Machine-learning estimates for real and hypothetical materials (not calculations)

We ran ML-r2SCAN with hybrid band edges on a-Zr0.9Si0.1O2/1L MoSe2 (remark: a learned potential made the glass; this method failed a lab check) and found that its electron barrier height is 1.47 eV. When the (100) surface of Rb2SrCdI6 (I4/m) is calculated with ML-r2SCAN+rVV10, the surface energy σ is 0.23 J/m^2. We ran ML-r2SCAN+rVV10 on melt-quenched amorphous Ga2O3-Bi2O3-Al2O3-BaO (21.6 mol% Bi2O3, 19.8 mol% Al2O3 and 19.8 mol% BaO, balance Ga2O3) (remark: a learned potential made the glass) and found that its formation energy E_f is -2.23 eV atom⁻¹. We ran ML-HSE on orthorhombic TlCdHfF7 (Cmcm) and found that its electronic dielectric constant is 2.54. When orthorhombic K2Pt2V2OSe7 (Pmn21) is calculated with ML-r2SCAN+rVV10, the modulus of rigidity (G) is 9.5 GPa. When hexagonal ZrCr6Ge6 (P6/mmm) is calculated with ML-GGA-PBEsol, the electron-phonon resistivity at 300 K is 89 μΩ·cm. We ran ML-r²SCAN on Zn4NiS5 (C2) and found that its modulus of rigidity (G) is 31.8 GPa. We ran ML-r²SCAN on the (2-1-12) surface of trigonal AgNbTeO6 (P-31c) and found that its ionization energy is 6.46 eV. When cubic ZnS(110)/trigonal La2O2Se(0001) is calculated with ML-r2SCAN+rVV10 with HSE06 band edges, the VBM of the film relative to the substrate is -0.46 eV. When monolayer SnS2 on Cu3Au(111) is calculated with ML-r2SCAN+rVV10 with HSE06 band edges (remark: this method failed a lab check), the Ec − EF at the interface is 0.18 eV. We ran ML-r²SCAN on a solid solution of palladium in iridium at a temperature of 800 K and found that its Gibbs energy of GB segregation is -0.33 eV. We ran ML-r²SCAN on triclinic Hf2Zr2TiV4As5 (P-1) and found that its electron-phonon resistivity at 300 K is 67 μΩ·cm.